Predictions of a model fitted to DFT for real and hypothetical materials (not first-principles results).

## Ni3Ga (P4/mbm)
ML-r2SCAN results
abs. cross section per particle volume (small sphere in water, 400–700 nm): 18.4 μm²/μm³

## Ba2MgPdZn6 (Fm-3m)
ML-r2SCAN results
abs. cross section per particle volume (small sphere in water, 400–700 nm): 16.2 μm²/μm³

## Mg5Te6In (Immm)
ML-r2SCAN results
abs. cross section per particle volume (small sphere in water, 400–700 nm): 3.71 μm²/μm³

## Sr2Ir3ZnSn4 (P-4m2)
ML-r2SCAN results
abs. cross section per particle volume (small sphere in water, 400–700 nm): 27.1 μm²/μm³

## FeSnB$_2$ (P2$_1$/c, #14)
ML-r2SCAN results
abs. cross section per particle volume (small sphere in water, 400–700 nm): 12.0 μm²/μm³

## Sr$_2$Gd$_2$Zn$_4$NO$_7$ (P4/mmm, #123)
ML-r2SCAN results
abs. cross section per particle volume (small sphere in water, 400–700 nm): 5.16 μm²/μm³

## Y$_2$Ni$_4$GaAl (P$\bar{3}$m1, #164)
ML-r2SCAN results
abs. cross section per particle volume (small sphere in water, 400–700 nm): 23.4 μm²/μm³

## Ag$_7$P (Fm$\bar{3}$m, #225)
ML-r2SCAN results
abs. cross section per particle volume (small sphere in water, 400–700 nm): 22.0 μm²/μm³

## Mg$_7$Zn (Fm$\bar{3}$m, #225)
ML-r2SCAN results
abs. cross section per particle volume (small sphere in water, 400–700 nm): 6.02 μm²/μm³

## Zr$_8$Ga (I4/mmm, #139)
ML-r2SCAN results
abs. cross section per particle volume (small sphere in water, 400–700 nm): 14.6 μm²/μm³

## ScIrPdGa (F-43m)
ML-r2SCAN results
abs. cross section per particle volume (small sphere in water, 400–700 nm): 18.7 μm²/μm³

## Ge2SbSe (P4/mmm)
ML-r2SCAN+rVV10 results
abs. cross section per particle volume (small sphere in water, 400–700 nm): 6.87 μm²/μm³